# Predictions of a model fitted to DFT for real and hypothetical materials (not simulated directly)

Al2CdPo4 in I-4, no. 82 by ML-r2SCAN+rVV10 and r2SCAN → size of hydrostatic d 0.10 pC/N
SnSe2S6 in R3 by ML-r2SCAN+rVV10 and r2SCAN → size of hydrostatic d 1.68 pC/N